Estimates, from a fitted model

For each compound: ML-estimated mean atomic volume [Å³]; ML-estimated Young's modulus [GPa]
Ti15Ga2Si6 is 15.85 220
KP2HO6 is 13.33 42
Er2CaO4 [Pnma] is 13.69 170
FeC6O7Br3H2 is 17.50 16
CaMg3Ti4O12 is 10.25 270
Rb2Mg3O4 is 14.93 100
Gd2SiTe2 is 28.4 64
Rb2Cu2P3H3O12 is 12.61 53